Estimated by a model fitted to DFT

When a film of BaHfN2(001) (P4/nmm) on Cu2ZnGeTe4(100) (I-4) is calculated with surrogate r²SCAN+rVV10, the work of separation W_sep is 0.54 J/m^2.

We ran surrogate r²SCAN+rVV10 on a film of TaS3(10-2) (P2_1/m) on AlAs(110) (F-43m) (remark: this method failed a lab check: work of separation) and found that its work of separation W_sep is 0.3 J/m^2.

We ran surrogate r²SCAN+rVV10 on a film of V2MoO8(010) (Cmm2) on SnTe(110) (Fm-3m) and found that its work of separation W_sep is 0.96 J/m^2.

When a film of CoGa3(100) (P4_2/mnm) on MoB(001) (I4_1/amd) is calculated with surrogate r²SCAN+rVV10, the work of separation W_sep is 3.14 J/m^2.

We ran surrogate r²SCAN+rVV10 on Pt3Sn(111) bonded to Ti-terminated Ti2AlC(0001) (remark: this method has passed no lab check, and failed one on pairs that react) and found that its work of separation W_sep is 5.03 J/m^2.

We ran surrogate r²SCAN+rVV10 on R-3m LiPb(01-12) on P-6m2 WN(10-10) and found that its work of separation W_sep is 1.13 J/m^2.

We ran surrogate r²SCAN+rVV10 on P63/mmc Zn(0001) on Pm-3m Ti3AlN(110) and found that its work of separation W_sep is 3.23 J/m^2.

When a film of ZrW2(111) (Fd-3m) on Li3Sb(111) (Fm-3m) is calculated with surrogate r²SCAN+rVV10 (remark: this method failed a lab check: work of separation), the work of separation W_sep is 1.96 J/m^2.

When Cu(111) bonded to CaTiO3(001) is calculated with surrogate r²SCAN+rVV10 (remark: this method failed a lab check: a work of adhesion's change between two substrates), the work of separation W_sep is 0.92 J/m^2.

We ran surrogate r²SCAN+rVV10 on R-3m BaNiF6(10-10) on P4/mbm KAlF4(001) and found that its work of separation W_sep is 0.2 J/m^2.

When P42/mnm TaO2(100) on Pnnm PtGe2(110) is calculated with surrogate r²SCAN+rVV10, the work of separation W_sep is 0.45 J/m^2.

When a film of GdSb(100) (Fm-3m) on Li(111) (Im-3m) is calculated with surrogate r²SCAN+rVV10, the work of separation W_sep is 1.69 J/m^2.

We ran surrogate r²SCAN+rVV10 on a film of La2BiO2(101) (I4/mmm) on YB4(100) (P4/mbm) and found that its work of separation W_sep is 2.18 J/m^2.

We ran surrogate r²SCAN+rVV10 on a film of Co(10-11) (P6_3/mmc) on SrCaGe(100) (Pnma) (remark: this method failed a lab check: work of separation) and found that its work of separation W_sep is 1.58 J/m^2.

We ran surrogate r²SCAN+rVV10 on Pd(111) bonded to Si-terminated Mo3Si(110) (remark: this method has passed no lab check, and failed one on pairs that react) and found that its work of separation W_sep is 4.47 J/m^2.

We ran surrogate r²SCAN+rVV10 on a film of Sb(0001) (R-3m) on Cu3Sn(100) (Pmmn) and found that its work of separation W_sep is 0.8 J/m^2.

When a film of Mg(10-10) (P6_3/mmc) on VIr3(111) (Pm-3m) is calculated with surrogate r²SCAN+rVV10, the work of separation W_sep is 3.18 J/m^2.

We ran surrogate r²SCAN+rVV10 on a film of ScAl3(110) (Pm-3m) on SrS(100) (Fm-3m) (remark: this method failed a lab check: work of separation) and found that its work of separation W_sep is 0.62 J/m^2.

When a film of Ni(110) (Fm-3m) on W(100) (Im-3m) is calculated with surrogate r²SCAN+rVV10, the work of separation W_sep is 4.81 J/m^2.

We ran surrogate r²SCAN+rVV10 on Sc(0001) bonded to LaB6(111) (remark: this method has passed no lab check, and failed one on pairs that react) and found that its work of separation W_sep is 2.81 J/m^2.

When a film of CuTe(001) (Pmmn) on RbCaF3(100) (Pm-3m) is calculated with surrogate r²SCAN+rVV10 (remark: this method failed a lab check: work of separation), the work of separation W_sep is 0.21 J/m^2.

We ran surrogate r²SCAN+rVV10 on a film of Sc3InN(100) (Pm-3m) on V3Si(100) (Pm-3n) and found that its work of separation W_sep is 3.89 J/m^2.

When a film of HoRh(110) (Pm-3m) on Hf5Ge3(10-10) (P6_3/mcm) is calculated with surrogate r²SCAN+rVV10, the work of separation W_sep is 3.31 J/m^2.

When a film of SnO2(101) (P4_2/mnm) on SnS2(0001) (P-3m1) is calculated with surrogate r²SCAN+rVV10, the work of separation W_sep is 0.25 J/m^2.

When Pd(111) bonded to GaN(10−10) is calculated with surrogate r²SCAN+rVV10 (remark: this method failed its lab check), the work of separation W_sep is 2.37 J/m^2.

We ran surrogate r²SCAN+rVV10 on a film of TbZn(110) (Pm-3m) on ScF3(110) (Pm-3m) (remark: this method failed a lab check: work of separation) and found that its work of separation W_sep is 0.9 J/m^2.

When a film of NiSb(0001) (P6_3/mmc) on SrPd5(10-10) (P6/mmm) is calculated with surrogate r²SCAN+rVV10, the work of separation W_sep is 3.56 J/m^2.

We ran surrogate r²SCAN+rVV10 on a film of Ir(100) (Fm-3m) on AlGa3N4(010) (Cm) [wurtzite (11-20)] (remark: this method failed a lab check: work of separation) and found that its work of separation W_sep is 2.82 J/m^2.

When a film of SrHg(111) (Pm-3m) on Cr2AlC(0001) (P6_3/mmc) is calculated with surrogate r²SCAN+rVV10, the work of separation W_sep is 2.2 J/m^2.

We ran surrogate r²SCAN+rVV10 on a film of Na(100) (Im-3m) on AgLaOS(102) (P4/nmm) (remark: this method failed a lab check: work of separation) and found that its work of separation W_sep is 0.77 J/m^2.

We ran surrogate r²SCAN+rVV10 on a film of PtAl(100) (P2_13) on Mo2N(001) (I4_1/amd) and found that its work of separation W_sep is 2.75 J/m^2.

When a film of PdTe(10-10) (P6_3/mmc) on SiS2(010) (Ibam) is calculated with surrogate r²SCAN+rVV10 (remark: this method failed a lab check: work of separation), the work of separation W_sep is 0.17 J/m^2.